Output of a DFT surrogate for real and hypothetical materials.

ML-DFT-r2SCAN predicts that the (010) surface of CaP7 (P21/c) has a specific surface energy of 0.66 J/m².
ML-DFT-r2SCAN predicts that Ti4WMg3 (Im-3m) has an incompressibility of 92 GPa.
ML-DFT-HSE06 predicts that amorphous Sb12Ge12Ga76 (remark: a learned potential made the glass) has an estimated E_g (without band tails) of 1.71 eV.
ML-DFT-HSE06 predicts that the point defect F_i in MgGaF5 (P212121) (remark: further charges may be stable) has a trap level E_t − E_v (+1/0) of 1.53 eV.